# Surrogate-model predictions for possibly hypothetical materials (not first-principles results)

HfRhV in P4/nmm by ML-DFT (r2SCAN) → interband ε<sub>2</sub> at 3 eV 18.3
Fe<sub>2</sub>NNb<sub>2</sub>Si<sub>2</sub>Zr<sub>6</sub> in P4mm by ML-DFT (r2SCAN) → interband ε<sub>2</sub> at 3 eV 16.3
IrZn<sub>5</sub> in P4/mmm by ML-DFT (r2SCAN) → interband ε<sub>2</sub> at 3 eV 14.7
CrPt<sub>9</sub>V<sub>2</sub> in P4/mmm by ML-DFT (r2SCAN) → interband ε<sub>2</sub> at 3 eV 22.1
Hf2GeAs in P4/mmm by ML-DFT (r2SCAN) → interband ε<sub>2</sub> at 3 eV 14.4
As<sub>2</sub>CaO<sub>2</sub>Ti in Imm2 by ML-DFT (r2SCAN) → interband ε<sub>2</sub> at 3 eV 8.0
Pt<sub>2</sub>Ru<sub>3</sub>W<sub>2</sub> in C2/m by ML-DFT (r2SCAN) → interband ε<sub>2</sub> at 3 eV 28.2
KSe<sub>8</sub>Zr<sub>4</sub> in Pc by ML-r2SCAN+rVV10 → interband ε<sub>2</sub> at 3 eV 4.79
Al<sub>10</sub>InRu<sub>2</sub> in Cmcm by ML-DFT (r2SCAN) → interband ε<sub>2</sub> at 3 eV 24.7
As<sub>2</sub>Ca<sub>5</sub>Hf<sub>3</sub>Pd<sub>23</sub> in Pm by ML-DFT (r2SCAN) → interband ε<sub>2</sub> at 3 eV 13.7
Co<sub>2</sub>La<sub>7</sub>MnRh<sub>2</sub>Si<sub>2</sub> in I-4m2 by ML-DFT (r2SCAN) → interband ε<sub>2</sub> at 3 eV 15.0
Ca9La2Ga15Cu4 in Fm-3m by ML-DFT (r2SCAN) → interband ε<sub>2</sub> at 3 eV 12.7